Estimates for ideal, clean interfaces

At the estimated r2SCAN+rVV10 level, P63/mmc Ti2AlN(0001) on Pna21 MgSiN2(120) (remark: this method failed a lab check: work of separation) shows a work per unit area to separate the interface into two free surfaces of 3.6 J m-2.
According to estimated r2SCAN+rVV10, V(111)/PdCoO2(0001) has a work per unit area to separate the interface into two free surfaces of 5.4 J m-2.
At the estimated r2SCAN+rVV10 level, TiSb2(110)/ScAl3N4(010) [wurtzite (11-20)] (remark: this method failed a lab check: work of separation) shows a work per unit area to separate the interface into two free surfaces of 1.3 J m-2.
According to estimated r2SCAN+rVV10, P63/mmc NiAs(10-11) on Pnma Ru2Si(001) has a work per unit area to separate the interface into two free surfaces of 3 J m-2.
According to estimated r2SCAN+rVV10, SnO2(100)/CaCd2Sb2(0001) has a work per unit area to separate the interface into two free surfaces of 0.7 J m-2.
According to estimated r2SCAN+rVV10, Ta5Ge3(110)/rhombohedral Al2O3(01-12) (remark: this method failed a lab check: work of separation) has a work per unit area to separate the interface into two free surfaces of 1.9 J m-2.
At the estimated r2SCAN+rVV10 level, body-centered cubic W(110)/Pt2B(10-10) shows a work per unit area to separate the interface into two free surfaces of 4.6 J m-2.
According to estimated r2SCAN+rVV10, Im-3m Ta(100) on P42/mnm GeO2(110) (remark: this method failed a lab check: work of separation) has a work per unit area to separate the interface into two free surfaces of 2.5 J m-2.
At the estimated r2SCAN+rVV10 level, Ti2InN(0001)/Rb2Te(111) (remark: this method failed a lab check: work of separation) shows a work per unit area to separate the interface into two free surfaces of 1 J m-2.
According to estimated r2SCAN+rVV10, Hf(10-11)/SrHg(111) has a work per unit area to separate the interface into two free surfaces of 2 J m-2.
According to estimated r2SCAN+rVV10, Ni3N(11-21)/PbTe(111) (remark: this method failed a lab check: work of separation) has a work per unit area to separate the interface into two free surfaces of 1.3 J m-2.
According to estimated r2SCAN+rVV10, TaTe2(20-1)/Li(100) has a work per unit area to separate the interface into two free surfaces of 1.6 J m-2.
According to estimated r2SCAN+rVV10, Pt(100)/Fe3O4(100) has a work per unit area to separate the interface into two free surfaces of 3.4 J m-2.
According to estimated r2SCAN+rVV10, Y3Ge5(001)/Cu(100) has a work per unit area to separate the interface into two free surfaces of 2.3 J m-2.
At the estimated r2SCAN+rVV10 level, cubic TaN(100)/MoB(001) shows a work per unit area to separate the interface into two free surfaces of 4.6 J m-2.
At the estimated r2SCAN+rVV10 level, P6/mmm CoSn(10-10) on Cmcm Zr3AlN(021) shows a work per unit area to separate the interface into two free surfaces of 3.3 J m-2.
According to estimated r2SCAN+rVV10, Re(0001)/Nb3Au(111) has a work per unit area to separate the interface into two free surfaces of 4.5 J m-2.
According to estimated r2SCAN+rVV10, Immm V3B4(001) on P4/mmm TaRu(110) has a work per unit area to separate the interface into two free surfaces of 5.3 J m-2.
At the estimated r2SCAN+rVV10 level, TiSe(10-10)/Ta4N5(001) shows a work per unit area to separate the interface into two free surfaces of 1.1 J m-2.
At the estimated r2SCAN+rVV10 level, ZrRu(111)/Pr2O2S(0001) (remark: this method failed a lab check: work of separation) shows a work per unit area to separate the interface into two free surfaces of 1.9 J m-2.
According to estimated r2SCAN+rVV10, VRh3(111)/Fe(111) has a work per unit area to separate the interface into two free surfaces of 4.3 J m-2.
At the estimated r2SCAN+rVV10 level, Fm-3m Pb(111) on Cmcm ScGe2(010) shows a work per unit area to separate the interface into two free surfaces of 1.4 J m-2.
At the estimated r2SCAN+rVV10 level, YAg(110)/V3Si(100) shows a work per unit area to separate the interface into two free surfaces of 2.9 J m-2.
According to estimated r2SCAN+rVV10, SnS2(0001)/AgGaS2(110) has a work per unit area to separate the interface into two free surfaces of 0.2 J m-2.